Machine-learning estimates, not calculations

{"formula": "TiAl(101)/Ti-terminated Ti2GaC(0001) (211 MAX type) interface", "xc": "surrogate r²SCAN+rVV10", "remark": "this method has passed no lab check, and failed one on pairs that react", "ideal work of separation [J m⁻²]": 4.03}
{"formula": "Pm-3m AuZn(100) grown on R3m MoS2(0001)", "xc": "surrogate r²SCAN+rVV10", "remark": "this method failed a lab check: work of separation", "ideal work of separation [J m⁻²]": 0.91}
{"formula": "Fm-3m Ar(100) on Pa-3 PtP2(100)", "xc": "surrogate r²SCAN+rVV10", "ideal work of separation [J m⁻²]": 0.14}
{"formula": "P6/mmm BaAg5(10-10) grown on I4/mcm TiSb2(110)", "xc": "surrogate r²SCAN+rVV10", "ideal work of separation [J m⁻²]": 1.75}
{"formula": "W(110) on MgB-ended MgB2(10−14) (aluminium diboride structure)", "xc": "surrogate r²SCAN+rVV10", "remark": "this method has passed no lab check, and failed one on pairs that react", "ideal work of separation [J m⁻²]": 3.38}
{"formula": "Pnma Ir2Si(001) grown on Fdd2 Au2O3(010)", "xc": "surrogate r²SCAN+rVV10", "remark": "this method failed a lab check: work of separation", "ideal work of separation [J m⁻²]": 3.17}
{"formula": "Pnma ThSe2(101) grown on I-42d AgInSe2(110)", "xc": "surrogate r²SCAN+rVV10", "ideal work of separation [J m⁻²]": 0.55}
{"formula": "Ibam Ti6Ge5(010) grown on P63/mmc Ho(0001)", "xc": "surrogate r²SCAN+rVV10", "ideal work of separation [J m⁻²]": 2.97}
{"formula": "C2/m CoGe(100) on P213 CoSi(110)", "xc": "surrogate r²SCAN+rVV10", "ideal work of separation [J m⁻²]": 3.25}
{"formula": "P4/mmm PdHg(110) grown on Pm-3m TbMg(110)", "xc": "surrogate r²SCAN+rVV10", "ideal work of separation [J m⁻²]": 2.41}
{"formula": "P63/mmc Mg(10-10) grown on P-3m1 Ni2In3(10-10)", "xc": "surrogate r²SCAN+rVV10", "ideal work of separation [J m⁻²]": 2.07}
{"formula": "I41/amd Mo2N(101) grown on I41/amd BaCu2O2(100)", "xc": "surrogate r²SCAN+rVV10", "remark": "this method failed a lab check: work of separation", "ideal work of separation [J m⁻²]": 2.55}
{"formula": "Al(001)/RuO2(101) (rutile type) interface", "xc": "surrogate r²SCAN+rVV10", "remark": "this method has passed no lab check, and failed one on pairs that react", "ideal work of separation [J m⁻²]": 4.17}
{"formula": "I4/mcm CoSn2(110) grown on P-3m1 Ti2O(10-10)", "xc": "surrogate r²SCAN+rVV10", "ideal work of separation [J m⁻²]": 3.86}
{"formula": "I4/mmm BaO2(001) on Fm-3m MgO(100)", "xc": "surrogate r²SCAN+rVV10", "ideal work of separation [J m⁻²]": 0.48}
{"formula": "P4/mcc NbTe4(100) grown on P-421m BaS3(100)", "xc": "surrogate r²SCAN+rVV10", "remark": "this method failed a lab check: work of separation", "ideal work of separation [J m⁻²]": 0.35}